Machine-learning estimates, not calculations

ML-estimated HSE06 gives the Al_Si–V_Si complex in Si a binding energy E_b for Al_Si′ + V_Si• → (Al_Si-V_Si)× (positive = bound) of 1.61 eV.
estimated HSE06 predicts that As on P's site next to B on In's site in zinc-blende InP [F-43m] has a binding energy E_b for Fermi level in the middle of the gap (positive = bound) of 0.16 eV.
ML-estimated HSE06 predicts that Fe on Al's site next to interstitial Cu in alpha-Al2O3 [R-3c] has a binding energy E_b for Fe_Al• + Cu_i•• → (Fe_Al-Cu_i)••• (positive = bound) of -0.15 eV.
ML-estimated HSE06 predicts that the Bi_C–V_C complex in 4H-SiC has a binding energy E_b for neutral pair from neutral constituents (positive = bound) of 3.01 eV.
surrogate HSE06 gives the V_N–K_i complex in AlN a binding energy E_b for neutral pair from neutral constituents (positive = bound) of 2.94 eV.
ML-predicted HSE06 gives the Ag_Ga–Mn_Ga complex in GaN a binding energy E_b for neutral pair from neutral constituents (positive = bound) of 1.03 eV.
ML-HSE06 gives Hf on Al's site next to Sc on La's site in rhombohedral LaAlO3 [R-3c] a binding energy E_b for Fermi level in the middle of the gap (positive = bound) of 0.21 eV.
ML-estimated HSE06 gives a vacancy of C next to interstitial vanadium (V, which isn't a vacancy) in C [Fd-3m] a binding energy E_b for V_C× + vanadium_i•• → (V_C-vanadium_i)•• (positive = bound) of 5.7 eV.
ML-estimated HSE06 gives a vacancy of Ge next to interstitial Be in zinc-blende SiGe [F-43m] (an ordered alloy) a binding energy E_b for neutral pair from neutral constituents (positive = bound) of 2.31 eV.
ML-HSE06 predicts that the Ag_Sr–Cd_Ti complex in tetragonal TiSrO3 has a binding energy E_b for neutral pair from neutral constituents (positive = bound) of 0.44 eV.
ML-HSE06 predicts that the Al_Ti–Sc_Ti complex in anatase TiO2 [I41/amd] has a binding energy E_b for Fermi level at the conduction band minimum (positive = bound) of -0.09 eV.
surrogate HSE06 predicts that the Ga_In–H_i complex in ZnGaInO4 [P2/m] (an ordered alloy) has a binding energy E_b for Ga_In× + H_i• → (Ga_In-H_i)• (positive = bound) of 0.1 eV.
surrogate HSE06 predicts that the Ag_Hf–B_Si complex in hafnon (HfSiO4) has a binding energy E_b for Ag_Hf′′ + B_Si′ → (Ag_Hf-B_Si)′′′ (positive = bound) of -0.15 eV.
ML-predicted HSE06 predicts that Al on Ge's site next to Mn on Ge's site in α-quartz GeO2 [P3121] has a binding energy E_b for Al_Ge′ + Mn_Ge′ → (Al_Ge-Mn_Ge)′′ (positive = bound) of -0.74 eV.
surrogate HSE06 gives the Fe_Ga–K_Ga complex in beta-Ga2O3 a binding energy E_b for Fe_Ga• + K_Ga• → (Fe_Ga-K_Ga)•• (positive = bound) of 0.33 eV.
surrogate HSE06 predicts that the Se_O–Mn_i complex in hexagonal La2O3 [P-3m1] has a binding energy E_b for Se_O× + Mn_i• → (Se_O-Mn_i)• (positive = bound) of 0.52 eV.
estimated HSE06 predicts that Fe on In's site next to S on O's site in bixbyite In2O3 [Ia-3] has a binding energy E_b for Fe_In′ + S_O× → (Fe_In-S_O)′ (positive = bound) of 0.51 eV.
ML-HSE06 predicts that the C_O–I_O complex in baddeleyite-type HfO2 has a binding energy E_b for Fermi level at the conduction band minimum (positive = bound) of 0.31 eV.
ML-predicted HSE06 gives the Fe_Zr–Sr_Zr complex in monoclinic ZrO2 a binding energy E_b for Fe_Zr× + Sr_Zr′′ → (Fe_Zr-Sr_Zr)′′ (positive = bound) of 0.6 eV.
surrogate HSE06 gives the F_As–N_As complex in GaAs a binding energy E_b for neutral pair from neutral constituents (positive = bound) of 0.5 eV.
ML-HSE06 gives the K_Si–S_O complex in quartz (SiO2) [P3221] a binding energy E_b for K_Si′ + S_O× → (K_Si-S_O)′ (positive = bound) of 3.96 eV.
surrogate HSE06 predicts that P on Sb's site next to Zn on Ga's site in zinc-blende GaSb [F-43m] has a binding energy E_b for P_Sb× + Zn_Ga′ → (P_Sb-Zn_Ga)′ (positive = bound) of 0.11 eV.
ML-HSE06 predicts that Te on P's site next to interstitial vanadium (V, which isn't a vacancy) in zinc-blende GaP [F-43m] has a binding energy E_b for Fermi level at the conduction band minimum (positive = bound) of 0.33 eV.
ML-estimated HSE06 gives the Ba_B–Cl_i complex in c-BN a binding energy E_b for Fermi level at the valence band maximum (positive = bound) of 0.66 eV.